# Machine-learning estimates for known or invented materials (not calculations)

Formula & Space group & Case & Functional & Result \\
\hline
(0001) MnCo₅Ge₃ surface & P3̄1m, no. 162 & - & ML-RPBE & adsorption energy of H by RPBE -0.09 eV \\
(001) NiRh₃N₂ surface & P1, no. 1 & - & an ML model of the study of adsorption in HSE06 (starting from r2SCAN+rVV10's structures) & adsorption energy of H by HSE06 -0.70 eV \\
Ag2GeSe2S & P-1 & (001) surface & ML-RPBE & adsorption energy of OOH by RPBE 4.59 eV \\
(001) Mn₃Mo₈ surface & P4/mmm, no. 123 & - & ML-DFT (r2SCAN) & adsorption energy of F by r2SCAN -1.62 eV \\
(101̄4) Li₇CuSi₇PbS₁₆ surface & R3, no. 146 & - & ML-DFT (r2SCAN) & adsorption energy of F by r2SCAN -0.80 eV \\
Ca5Si2As & I4/mcm & (102) surface & ML-RPBE & adsorption energy of C by RPBE 2.75 eV \\
(203̄) TlSmW₂O₈ surface & C2/c, no. 15 & - & an ML model of the study of adsorption in HSE06 (starting from r2SCAN's structures) & adsorption energy of H by HSE06 0.57 eV \\
(111) RhPd₃ surface & Pm3̄m, no. 221 & - & ML-RPBE & adsorption energy of O by RPBE 0.89 eV \\
(001) Na₂Si₂TeMo₂O₁₃ surface & P1̄, no. 2 & - & ML-RPBE & adsorption energy of H by RPBE -0.09 eV \\
(0001) Zr₃N₂ surface & R3̄m, no. 166 & - & ML-RPBE & adsorption energy of O by RPBE -3.24 eV \\
(011̄2) ZrTi₄S₈ surface & R3̄m, no. 166 & - & ML-RPBE & adsorption energy of H by RPBE 0.27 eV \\
(100) WMnB surface & Pmma, no. 51 & - & ML-DFT (r2SCAN) & adsorption energy of H by r2SCAN -1.00 eV \\
Ti3Os2Zn & P4/mmm & (102) surface & an ML model of the study of adsorption in HSE06+D4 (starting from r2SCAN's structures) & adsorption energy of CO by HSE06+D4 -2.94 eV \\
(010) Sc₄InSe₆ surface & Cmcm, no. 63 & - & ML-DFT (r2SCAN) & adsorption energy of OH by r2SCAN -0.97 eV \\
(130) Ta₄AlTi₂ surface & Cmcm, no. 63 & - & an ML model of the study of adsorption in HSE06+D4 (starting from r2SCAN's structures) & adsorption energy of CH3 by HSE06+D4 -0.63 eV \\
(001) Zr₁₀AlGa₃Fe₂₄ surface & P2/m, no. 10 & - & ML-DFT (r2SCAN) & adsorption energy of C by r2SCAN 1.00 eV \\
(021) ZrGe₂ surface & Cmcm, no. 63 & - & ML-RPBE & adsorption energy of O by RPBE -0.70 eV \\
(101̄0) NaMn₆N₂ surface & P3̄m1, no. 164 & - & ML-BEEF-vdW, on RPBE's structures & adsorption energy of COOH by BEEF-vdW -1.36 eV \\
(101̄1) HfNiSn surface & P6̄2m, no. 189 & - & ML-BEEF-vdW, on RPBE's structures & adsorption energy of H by BEEF-vdW -0.88 eV \\
(311) spinel MnGa₂O₄ surface & - & - & ML-RPBE & adsorption energy of O by RPBE 1.22 eV \\
(001) SiHf₂O₆ surface & Pmma, no. 51 & - & ML-RPBE & adsorption energy of O by RPBE 2.87 eV \\
(010) Y₂ZrCo surface & Pnma, no. 62 & - & an ML model of the study of adsorption in HSE06 (starting from r2SCAN's structures) & adsorption energy of H by HSE06 -1.16 eV \\
(001) MgCuNi surface & P2₁/m, no. 11 & - & ML-RPBE & adsorption energy of C by RPBE 2.95 eV \\
(110) Co₁₃Ir₃ surface & P4/mmm, no. 123 & - & ML-DFT (r2SCAN) & adsorption energy of O by r2SCAN -0.41 eV \\